{"compound": "gold(I) sulfide", "space_group": "P4/nmm", "method": "ML-r2SCAN+rVV10", "vibrational free energy F_vib at T = 600 K [meV per atom]": -219}
{"compound": "Y2CoPt3Si4", "space_group": "P-4m2", "method": "ML-r2SCAN", "electronic density of states N(E_F) with SO coupling [per eV per atom]": 0.391}